rhombohedral BiGaO3 in R3c, Ga_Bi + Bi_Ga antisite pair, charge: 0
functional: ML-r²SCAN
energy to exchange two nearby atoms: 3.2 eV

orthorhombic Bi2O5V in Pnma, Bi–V antisite pair, charge: 0
functional: ML-r2SCAN+U
energy to exchange two nearby atoms: 2.1 eV